Machine-learning estimates, not calculations

## monoclinic HfO2 (P21/c), nearest-neighbor Vac_O–K_Hf pair
ML-DFT-HSE06 results
binding energy Eb (positive = bound) for (K_Hf–Vac_O) (q = -3) formed from K_Hf (q = -3) + Vac_O (q = 0): 0.72 eV